A fitted model's guesses for real and hypothetical materials

- tetragonal YCd$_{2}$AsSe$_{2}$ (I4cm): ML-DFT-HSE06 estimated energy band gap 1.3 eV
- monoclinic Co$_{32}$Ni$_{15}$Ag (Cm): ML-DFT-r2SCAN estimated energy band gap 0.0 eV